Every entry in this file is a machine-learned estimate of what the listed functional would return, not a calculated or measured result. Some random noise has been added.

Checked the ML-predicted DFT-r2SCAN bulk-to-interface transfer energy (dopant energy at the best interface site minus that in the semiconductor) for interstitial Al at the ScPt3/silicon (111) interface (remark: an idealized interface) and got -3.53 eV.
The ML-predicted DFT-HSE06 data give the total cluster binding energy for a single C2NV defect in α-germanium (remark: all defects neutral) as about 2.1 eV.
ML-predicted DFT-HSE06 predicts the E_bind (positive means attraction) for neutral defects for the H_Si-W_Ge complex in zinc-blende Si0.5Ge0.5 (No. 216, compositionally ordered alloy) to be 2.2 eV.
With ML-predicted DFT-HSE06, the binding energy Eb for neutral pair from neutral constituents (positive if bound) for the Fe_Si-O_Si complex in diamond cubic silicon (Fd3̄m) is 1.6 eV.
For the interfacial segregation energy of the titanium/germanium (110) heterointerface hosting an extra Ag atom between lattice sites (remark: an idealized interface), ML-predicted DFT-r2SCAN yields -2.5 eV.
The entry for diamond cubic Si (Fd-3m, cubic) containing an interstitial Pd atom attached to the BV cluster (remark: all defects neutral) records the ML-predicted DFT-HSE06 interstitial trapping energy as 4.3 eV.
Question: For a layer of tin (100) on a substrate of hafnium disilicide (111) with 10.5 H atoms per square nanometre sandwiched between them (remark: not checked against measurements), what is the interfacial work of separation (both surfaces relaxed, impurity retained by the one that binds it more strongly) in ML-predicted DFT-r2SCAN? Answer: 0.0 J/m2.
ML-predicted DFT-HSE06 | a vacancy of S next to F on S's site in zinc-blende ZnS (F-43m) | binding energy (positive means attraction) for neutral pair from neutral constituents | 1.5 eV
The ML-predicted DFT-HSE06 result for the binding energy for neutral pair from neutral constituents (positive = bound) of an oxygen–barium defect pair (Oᵢ–Ba_Si) in zinc-blende SiGe (alloy with ordered site occupancy) is 1.6 eV.
With the ML-predicted DFT-r2SCAN functional, the segregation energy (negative when the best interface site is more stable than a site inside the semiconductor) for one F atom in an interstitial position at the interface of silicon (001) with an overlayer of V3Ge (remark: an idealized interface) works out to -1.3 eV.
Note on Te occupying one Ge site at the interface that germanium (001) forms with YCu2 (relaxed from COD 2310298) (remark: an idealized interface): interface segregation energy (referenced to the dopant inside the semiconductor, negative if the best interface site attracts it) with ML-predicted DFT-r2SCAN is -3.53 eV.
For a Sb_{Al}-Al_{i} pair in rhombohedral LAO (R-3c, rhombohedral), the binding energy for neutral defects (> 0 is attractive) at the ML-predicted DFT-HSE06 level of theory is about 0.4 eV.
At the ML-predicted DFT-HSE06 level, the binding energy (neutral defects, > 0 is attractive) for a Ga–Sc defect pair (Ga<sub>Hf</sub>–Sc<sub>Hf</sub>) in HfZrO<sub>4</sub> (Pc, no. 7, ordered alloy) is 0.4 eV.
ML-predicted DFT-r2SCAN dopant segregation energy (best interface site relative to the semiconductor interior, negative if the interface is preferred) for the Ta_i defect at the silicon (111) face beneath a layer of magnesium (remark: an idealized interface): -0.8 eV.
If you need the binding energy of the complex (isolated defects minus complex) for neutral pair from neutral constituents for a vanadium interstitial defect paired with a Cu interstitial defect in zinc-blende BN, ML-predicted DFT-HSE06 gives 2.6 eV.
For the interface between gold (001) and Ru-terminated ruthenium monosilicide (111) containing a sheet density of 2.6e14 B atoms per cm² (remark: this method has passed no lab check, and failed one on pairs that react), the ML-predicted r2SCAN+rVV10 work of separation is 2.9 J/m2.
